ML estimates for materials that may not exist:

formula	space group	theory	interband ε_2 at 2 eV
rhombohedral AuOsSn4Ba	No. 166	ML-r²SCAN+rVV10	20.1
tetragonal InAu4Cu	No. 140	ML-DFT (r2SCAN)	7.8
PrNi3In6	Pmmn	ML-DFT (r2SCAN)	20.8
monoclinic Tl2Sc6AsSe3	No. 12	ML-r²SCAN+rVV10	12.6
tetragonal Ga2CoNiLa	No. 129	ML-DFT (r2SCAN)	17.8
rhombohedral Si3As9P6Se4S2	No. 160	ML-DFT (r2SCAN)	3.65
hexagonal Ga3Au2Hf3	No. 189	ML-DFT (r2SCAN)	22.3
orthorhombic Tc3Y2Sb	No. 63	ML-DFT (r2SCAN)	24.3
orthorhombic Mg5Y6Ca	No. 65	ML-DFT (r2SCAN)	14.9
orthorhombic Lu8N2Ga3	No. 65	ML-DFT (r2SCAN)	20.3
Y3Ag4Ga4	Immm	ML-DFT (r2SCAN)	11.0
orthorhombic Cu9Pd2La3	No. 71	ML-DFT (r2SCAN)	14.6